Estimates, from a fitted model

# ML-estimated Debye temperature [kelvins]; ML-estimated formation enthalpy [eV/atom]; ML-estimated total thermal conductivity [W m⁻¹ K⁻¹]; ML-estimated compression modulus [GPa]
FePdCu2, 312 -0.06 67 149
Ba$_{2}$Mn$_{2}$Cs(SeO)$_{2}$ (space group I4/mmm), 202 -2.00 1.27 43.0
Cu3Ni3SnB4S13, 336 -0.48 1.96 65
Ca$_{3}$CrGa$_{2}$N$_{6}$, 488 -0.92 4.32 119
Yb0.99La0.01, 114 -0.04 1.53 16.3
ScIr2Si2, 332 -1.02 22.6 198
La$_{1.94}$Sc$_{0.06}$CdSi$_{1.67}$, 287 -0.68 1.49 68
La$_{5}$AgRu$_{3}$, 160 -0.27 2.80 60
LuNi, 231 -0.44 36.0 92
PrMg$_{4}$Sb$_{12}$, 221 -0.35 4.39 44.7
LiMg$_{2}$Al, 430 -0.14 35.8 41.9
Mn$_{5}$In$_{4}$, 285 -0.01 8.2 72
Zr$_{3}$GeC$_{2}$ (space group P6$_{3}$/mmc), 560 -1.02 27.4 177
NdGa0.4Rh0.6O3, 428 -2.68 2.77 183
LaBaCoS$_{4}$, 265 -1.82 1.13 54
Ce$_{2}$Sr$_{5}$Pb, 142 -0.28 0.67 18.9